Rough figures, taken from calculations and perturbed at random

compound	symmetry	system	theory	remark	result
HfZrO4	Pc	W on Hf's site next to Y on Zr's site, an ordered alloy	approximate hybrid DFT (HSE06)	some electrons of W_Hf–Y_Zr(-5) may be the host's own; some electrons of W_Hf(-4) may be the host's own	E_bind for W_Hf^4- + Y_Zr^- -> (W_Hf-Y_Zr)^5- (> 0 is attractive) -0.48 eV
beta-Si3N4	-	C_N–P_Si complex	approximate hybrid DFT (HSE06)	-	E_bind for C_N^- + P_Si^- -> (C_N-P_Si)^2- (> 0 is attractive) -0.49 eV
4H-SiC	P63mc	Be on Si's site next to Be on Si's site	approximate hybrid DFT (HSE06)	Be_Si–Be_Si(0) may not be converged; Be_Si–Be_Si can rearrange into a lower defect	E_bind for Be_Si^0 + Be_Si^0 -> (Be_Si-Be_Si)^0 (> 0 is attractive) 0.47 eV
bixbyite In2O3	Ia-3	Hf on In's site next to W on In's site	approximate hybrid DFT (HSE06)	-	E_bind for neutral defects (> 0 is attractive) -0.77 eV
A-La2O3	-	Y_La–v_La complex	approximate hybrid DFT (HSE06)	the host may rearrange around Y_La–v_La(-1); the host may rearrange around v_La(-1)	E_bind for Y_La^0 + v_La^- -> (Y_La-v_La)^- (> 0 is attractive) 0.29 eV
diamond-cubic Ge	Fd-3m	Sn_Ge–Sn_Ge complex	approximate hybrid DFT (HSE06)	-	E_bind for E_F at the VBM (> 0 is attractive) -0.31 eV
ferroelectric orthorhombic HfO2	-	N_O–Y_Hf complex	approximate hybrid DFT (HSE06)	N_O–Y_Hf(+4) has rearranged away from the named sites; N_O–Y_Hf(+4) may not be converged; the host may rearrange around N_O(+5); N_O(+5) may not be converged	E_bind for N_O^5+ + Y_Hf^- -> (N_O-Y_Hf)^4+ (> 0 is attractive) 1.19 eV
α-quartz SiO2	P3221	C on Si's site next to interstitial Li	approximate hybrid DFT (HSE06)	C_Si–Li_i can rearrange into a lower defect	E_bind for C_Si^0 + Li_i^+ -> (C_Si-Li_i)^+ (> 0 is attractive) 0.8 eV
zinc-blende GaAs	-	Si_As–Sn_Ga complex	approximate hybrid DFT (HSE06)	-	E_bind for Si_As^- + Sn_Ga^+ -> (Si_As-Sn_Ga)^0 (> 0 is attractive) 0.1 eV
2H-WSe2	-	Re_W–v_Se complex	approximate hybrid DFT (HSE06)	the donor level of Re_W is probably too deep	E_bind for neutral defects (> 0 is attractive) 0.93 eV
CuAu-I ordered InGaAs2	P-4m2	S_As–v_In complex, alloy in an ordered configuration	approximate hybrid DFT (HSE06)	v_In can rearrange into a lower defect	E_bind for S_As^+ + v_In^2- + e⁻ -> (S_As-v_In)^2- (> 0 is attractive) 1.43 eV
cubic InP	F-43m	S_P–Se_P complex	approximate hybrid DFT (HSE06)	-	E_bind for neutral defects (> 0 is attractive) -0.88 eV
tetragonal SrTiO3	I4/mcm	Al on Ti's site next to Mg on Ti's site	approximate hybrid DFT (HSE06)	sensitive to the host's soft mode; the perfect host can distort, which the reference lacks; the host may rearrange around Al_Ti–Mg_Ti(0); the host may rearrange around Mg_Ti(0)	E_bind for Fermi level at the host's own trapped hole's level (> 0 is attractive) -0.05 eV
alpha-Al2O3	R-3c	Ti on Al's site next to Y on Al's site	approximate hybrid DFT (HSE06)	-	E_bind for neutral defects (> 0 is attractive) -0.36 eV
rhombohedral perovskite LaAlO3	-	Mg_Al–Si_Al complex	approximate hybrid DFT (HSE06)	-	E_bind for Mg_Al^+ + Si_Al^+ -> (Mg_Al-Si_Al)^2+ (> 0 is attractive) 0.17 eV
ZrSiO4	I4_1/amd	v_O–v_Zr complex	approximate hybrid DFT (HSE06)	the host may rearrange around v_O–v_Zr(+2); v_O–v_Zr(+2) may not be converged; the host may rearrange around v_Zr(0)	E_bind for v_O^2+ + v_Zr^0 -> (v_O-v_Zr)^2+ (> 0 is attractive) 1.69 eV